Within ML-r²SCAN+rVV10 with HSE06 band edges, boron nitride (110) [F-43m] covered by titanium trialuminide (101) [I4/mmm] (remark: this method failed a lab check) is found to have a Schottky barrier to the conduction band of 2.88 eV.
BaCu₂Se₂(001) [Pnma] covered by dimolybdenum carbide (010) [Pbcn] was studied in ML-r²SCAN+rVV10 with HSE06 band edges (remark: this method failed a lab check), where its Schottky barrier to the conduction band equals 0.97 eV.
Pm-3m MgAu(100) on Fm-3m CaS(100) was studied in ML-r²SCAN+rVV10 with HSE06 band edges (remark: this method failed a lab check), where its Schottky barrier to the conduction band equals 0.91 eV.
Within ML-r²SCAN+rVV10 with HSE06 band edges, gallium selenide (0001) [P-6m2] covered by Sr₂Nb₅O₉(001) [P4/mmm] (remark: this method failed a lab check) is found to have a Schottky barrier to the conduction band of 0.15 eV.
Within ML-r²SCAN+rVV10 with HSE06 band edges, strontium chloride (111) [Fm-3m] covered by ruthenium(10-11) [P6₃/mmc] (remark: this method failed a lab check) is found to have a Schottky barrier to the conduction band of 2.66 eV.
lanthanum phosphide (100) [Fm-3m] covered by platinum silicide (100) [Pnma] was studied in ML-r²SCAN+rVV10 with HSE06 band edges (remark: this method failed a lab check), where its Schottky barrier to the conduction band equals -0.37 eV.
Ba₂PF(0001) [R-3m] covered by aluminum(100) [Fm-3m] was studied in ML-r²SCAN+rVV10 with HSE06 band edges (remark: this method failed a lab check), where its Schottky barrier to the conduction band equals 0.97 eV.
Fm-3m PtSn2(110) on I4mm BaSrTi2O6(110) [perovskite (100)] was studied in ML-r²SCAN+rVV10 with HSE06 band edges (remark: this method failed a lab check), where its Schottky barrier to the conduction band equals 0.27 eV.
Within ML-r²SCAN+rVV10 with HSE06 band edges, zirconia(111) [Fm-3m] covered by cobalt disilicide (110) [Fm-3m] (remark: this method failed a lab check) is found to have a Schottky barrier to the conduction band of 1.32 eV.
Within ML-r²SCAN+rVV10 with HSE06 band edges, Pnma IrSi(101) on Fm-3m NaCl(100) (remark: this method failed a lab check) is found to have a Schottky barrier to the conduction band of 3.31 eV.
Within ML-r²SCAN+rVV10 with HSE06 band edges, barium metaplumbate (001) [Imma] covered by copper dialuminide (101) [I4/mcm] (remark: this method failed a lab check) is found to have a Schottky barrier to the conduction band of -0.96 eV.
InGaO₃(0001) [P6₃/mmc] covered by PtCoO₂(0001) [R-3m], fit 2 was studied in ML-r²SCAN+rVV10 with HSE06 band edges (remark: this method failed a lab check), where its Schottky barrier to the conduction band equals 0.67 eV.